Q: What does ML-r²SCAN+rVV10 with HSE06 band edges give for the Td-MoTe2/ML WSi2N4 junction (remark: this method failed a lab check)?
A: The electron barrier is 1.68 eV.

Task: estimate the ML-r²SCAN+rVV10 with HSE06 band edges result for the Ta(111)/ML SnS2 junction (remark: this method failed a lab check).
Answer: electron barrier 0.77 eV

Q: What does ML-r²SCAN+rVV10 with HSE06 band edges give for the Ni(100)/ML SnO junction (remark: this method failed a lab check)?
A: The electron barrier is 1.87 eV.

Q: What does ML-r²SCAN+rVV10 with HSE06 band edges give for the Os(0001)/ML PbI2 junction (remark: this method failed a lab check)?
A: The electron barrier is 0.24 eV.